# Output of a DFT surrogate for real and hypothetical materials (not first-principles results)

We ran ML-r2SCAN+rVV10 on a film of tetragonal ZrO2(001) on AlSb(100) (remark: this method failed a lab check) and found that its work of separation per unit area is 1.09 J/m2.